# Learned estimates of DFT results for possibly hypothetical materials (not calculations)

[ML-r²SCAN+rVV10] monoclinic SrMn₃O₄ (P2₁) (remark: without LO-TO splitting): highest-frequency Γ mode without LO–TO splitting = 591 cm^-1
[ML-r2SCAN] tetragonal Ca₃ZrIn₂Pd₃Rh₃Pb₃ (P4/nmm), (102) surface: vacuum work function = 3.7 eV
[ML-r2SCAN] orthorhombic Ba₄CrTaS₈ (Aea2): ΔEf = -1.9 eV/atom
[ML-r2SCAN] face-centered cubic platinum, dilute limit of In doping: ΔH_sol (elemental solute reference) = -1.7 eV
[ML-r2SCAN] non-crystalline La₀.₆₇Ti₀.₂₇Y₀.₀₆O₁.₆₄ (remark: a learned potential made the glass): total dielectric constant (electronic + ionic) = 24
[ML-r²SCAN with HSE06's shift] amorphous Si78Ni22 oxynitride with 39% N (remark: a learned potential made the glass; this method failed a lab check): estimated Eg (Tauc) = 4.2 eV
[ML-r2SCAN] NiNb (P213), (401) surface: vacuum work function = 4.1 eV
[ML-r2SCAN] triclinic YSc₃(AlO₃)₄ (P1̄), at a temperature of 300 K: κ_lat without phonon-isotope scattering = 8 W/m·K
[ML-r2SCAN] tetragonal SrRhAlSi₂ (I4̄m2): electrical resistivity at 300 K = 26 μΩ cm
[ML-r²SCAN+U+rVV10] triclinic Cd₂Co₃O₈ (P1̄): modulus of rigidity (G) = 53 GPa
[ML-r²SCAN with hybrid band edges] amorphous Al0.7La0.3O1.5 on Si3Ge (remark: a learned potential made the glass; this method failed a lab check): conduction band offset (insulator relative to the semiconductor) = 2.1 eV
[ML-r²SCAN+rVV10] monoclinic Cs₄Ba₄VP₃O₁₆ (P2₁/m): bulk elastic modulus = 50 GPa